Learned estimates of DFT results:

[ML-r2SCAN] Ba6Os2ON6 in R-3: phonon free energy at 50 K = 39.3 meV/atom
[ML-r2SCAN] monoclinic La4Mg5S3O20 in P2_1: phonon free energy at 50 K = 79.7 meV/atom
[ML-r²SCAN+rVV10] KSbO2 in C2/c: phonon free energy at 50 K = 48.1 meV/atom
[ML-r²SCAN+rVV10] monoclinic Ba5Si3Ag10Sn2Se20 in P2_1/c: phonon free energy at 50 K = 22.6 meV/atom
[ML-r²SCAN+rVV10] tetragonal HgAs2 in P4_12_12: phonon free energy at 50 K = 21.9 meV/atom
[ML-r2SCAN] hexagonal CeZr3O8 in P6_3/mmc: phonon free energy at 50 K = 64.3 meV/atom
[ML-r²SCAN+rVV10] rhombohedral C12H24FAuN6 in R-3: phonon free energy at 50 K = 208.4 meV/atom
[ML-r2SCAN] monoclinic Sr2Si5N8 in Cc: phonon free energy at 50 K = 98.3 meV/atom
[ML-r2SCAN] Mn5B3 in I4/mcm: phonon free energy at 50 K = 67.0 meV/atom
[ML-r²SCAN+rVV10] CaCd2As2 in P-3m1: phonon free energy at 50 K = 22.8 meV/atom
[ML-r2SCAN] orthorhombic La2SiO4Te in Pbcm: phonon free energy at 50 K = 62.9 meV/atom
[ML-r²SCAN+rVV10] trigonal ZnGeSe2 in P3m1: phonon free energy at 50 K = 24.5 meV/atom